Estimated by a model fitted to DFT

Q: What does surrogate HSE06 give for one F atom in an interstitial position with a single Mo atom replacing Hf as its nearest neighbour in ferroelectric orthorhombic HfO2?
A: The binding energy of the complex formed via Mo_Hf(-3) + F_i(-1) → Mo_Hf–F_i(-4) is -0.08 eV.

Q: What does ML-estimated HSE06 give for Te on the Si site next to a C vacancy in 4H-SiC (remark: shallow levels aren't counted)?
A: The transition level above valence band (0/-1) is 2.7 eV.

Task: estimate the ML-estimated HSE06 result for substitutional Be on the Al site directly beside substitutional Ti on the La site in rhombohedral LaAlO3 (R-3c) (remark: shallow levels aren't counted).
Answer: +2/+1 charge-state transition energy above the VBM 0.57 eV

Task: estimate the estimated HSE06 result for Cl on O's site next to Na on Al's site in α-Al2O3 (remark: shallow levels aren't counted).
Answer: transition level above valence band (+1/0) 1.14 eV

Q: What does surrogate HSE06 give for substitutional arsenic on the germanium sublattice next to a lithium atom at an interstitial site in Ge-I (remark: shallow levels aren't counted)?
A: The +2/0 charge-state transition energy above the VBM is 0.56 eV.

Q: What does ML-HSE06 give for a complex of Mn on the Hf site and Zn replacing a Zr atom in Hf0.5Zr0.5O2 in hafnia's polar orthorhombic form, with Hf and Zr in alternate (001) planes (remark: shallow levels aren't counted)?
A: The (-1/-2) level measured from the valence band maximum is 1.57 eV.

Q: What does ML-predicted HSE06 give for Ga substituting for Si adjacent to the Li interstitial in SiGe, ordered as zinc blende (the real alloy is random)?
A: The binding energy (positive if they attract) (Ga_Si(-1) + Li_i(+1) → Ga_Si–Li_i(0)) is 0.43 eV.

Task: estimate the ML-predicted HSE06 result for the In monovacancy paired with a single Be atom replacing Zn at nearest-neighbour distance in InGaZnO4 (P2/m) (an ordered alloy) (remark: shallow levels aren't counted).
Answer: E(+1/0) − E_VBM 0.7 eV

Task: estimate the ML-predicted r2SCAN result for Re interstitial in charge state +1 in zinc-blende ZnS.
Answer: rate-limiting migration barrier 1.06 eV

Task: estimate the ML-HSE06 result for interstitial Li as a nearest neighbour of interstitial O in beta-Ga2O3.
Answer: binding energy with the Fermi level at mid-gap 0.31 eV

Task: estimate the ML-estimated HSE06 result for a complex of F substituting for O and Nb on the Si site in alpha-quartz SiO2 (P3221) (remark: shallow levels aren't counted).
Answer: thermodynamic charge transition level (+2/+1) from the valence band 3.14 eV

Task: estimate the ML-predicted HSE06 result for Na occupying one In site in the first coordination shell of a single Zn atom replacing In in bixbyite In2O3.
Answer: stabilization energy of the pair in Na_In(-1) + Zn_In(-1) → Na_In–Zn_In(-2) 0.26 eV

Q: What does surrogate HSE06 give for a complex of Na replacing a Si atom and Y at a Si site in β-Si3N4 (remark: shallow levels aren't counted)?
A: The +1/0 level, VBM-referenced is 0.48 eV.

Task: estimate the ML-HSE06 result for As on O's site next to a vacancy of Zn in wurtzite ZnO (P63mc) (remark: shallow levels aren't counted).
Answer: location of ε(-1/-2) above the valence band edge 2.36 eV

Q: What does ML-HSE06 give for the H_i-O_i pair in cubic BAs (F-43m)?
A: The binding energy associated with H_i(+1) + O_i(0) → H_i–O_i(+1) is 0.74 eV.

Task: estimate the estimated hybrid DFT (HSE06) result for a Ga substitutional on Ge adjacent to an interstitial vanadium atom in alpha-quartz GeO$_2$.
Answer: binding energy for (Ga$_{\mathrm{Ge}}$–vanadium$_{\mathrm{i}}$)$^{+}$ from Ga$_{\mathrm{Ge}}^{-}$ + vanadium$_{\mathrm{i}}^{2+}$ (energy released on pairing) 2.2 eV

Q: What does ML-HSE06 give for one C atom in an interstitial position and substitutional Si on the Zr site on neighbouring sites in monoclinic ZrO2?
A: The complex binding energy, Si_Zr(0) + C_i(0) → Si_Zr–C_i(0) is 1.95 eV.

Task: estimate the estimated HSE06 result for the 1NN complex of the H_i defect with C at a site normally held by O in rutile SnO2.
Answer: fixed-charge binding energy for C_O(+2) + H_i(+1) → C_O–H_i(+3) -0.14 eV

Task: estimate the ML-predicted r2SCAN result for diffusing In interstitials with charge +1 in CdTe (F-43m) (zinc-blende).
Answer: migration barrier 0.85 eV

Q: What does ML-predicted HSE06 give for one Ga atom in place of a host B atom in the first coordination shell of one Nb atom in place of a host B atom in h-BN (P63/mmc)?
A: The binding energy with the Fermi level at the valence band's top is 0.36 eV.

Task: estimate the estimated HSE06 result for Cu on Ga's site next to Ta on Ga's site in CuAu-type InGaAs2 (an ordered alloy).
Answer: equilibrium binding energy at mid-gap 1.07 eV

Task: estimate the estimated HSE06 result for a fluorine atom occupying a tellurium site next to yttrium on the zinc site in ZnTe (F-43m) (remark: shallow levels aren't counted).
Answer: thermodynamic +2/0 level above the valence band 1.12 eV

Q: What does surrogate HSE06 give for In on Ti's site next to Mg on Ti's site in tetragonal SrTiO3 (I4/mcm) (remark: shallow levels aren't counted)?
A: The 0/-1 level below the conduction band minimum is 2.92 eV.

Task: estimate the ML-estimated HSE06 result for a complex of F at an interstitial site and a single O atom replacing C at nearest-neighbour separation in diamond.
Answer: binding energy (positive if they attract) (O_C(-1) + F_i(-1) → O_C–F_i(-2)) 1.05 eV

Task: estimate the ML-predicted HSE06 result for the nearest-neighbour pair of the Ga_i defect and the Y-on-Ga substitution in wurtzite GaN.
Answer: binding energy (positive if they attract) (Y_Ga(0) + Ga_i(+1) + 2 e⁻ → Y_Ga–Ga_i(-1)) 0.54 eV

Task: estimate the ML-HSE result for a vanadium interstitial defect paired with a N interstitial defect in diamond cubic Si (Fd-3m).
Answer: association energy (energy cost of separating the pair) for N_i^0 + vanadium_i^+ → (N_i-vanadium_i)^+ 2.13 eV

Q: What does surrogate HSE06 give for N occupying one O site with the Cr interstitial as its nearest neighbour in hexagonal La2O3 (remark: shallow levels aren't counted)?
A: The ε(0/-1) − E_V is 3.95 eV.

Task: estimate the surrogate HSE06 result for Zr on interstitial sites [+4] in bulk 2H-WS2.
Answer: migration barrier 1.55 eV

Q: What does surrogate HSE06 give for a nearest-neighbor pair of a Cu interstitial and W at a Mo site in bulk 2H-MoS2?
A: The stabilization energy of the pair in W_Mo(0) + Cu_i(0) → W_Mo–Cu_i(0) is 0 eV.

Task: estimate the estimated r2SCAN result for K_Mo + V_Mo complex in Mo (Im-3m) (bcc).
Answer: migration enthalpy 1.76 eV

Task: estimate the ML-HSE06 result for Li at a site normally held by Si in the first coordination shell of a single Li interstitial in zircon-type ZrSiO4 (remark: shallow levels aren't counted).
Answer: transition level above valence band (+1/0) 1.16 eV

Task: estimate the ML-HSE06 result for the first-neighbour pair formed by the Mn interstitial and B at a site normally held by Si in sinoite (Si2N2O).
Answer: charge-conserving binding energy for B_Si(0) + Mn_i(+2) → B_Si–Mn_i(+2) 2.54 eV